Q: What does ML-r²SCAN+rVV10 give for amorphous Ge6Te80Se14 (remark: a learned potential made the glass)?
A: The Young's modulus is 18.3 GPa.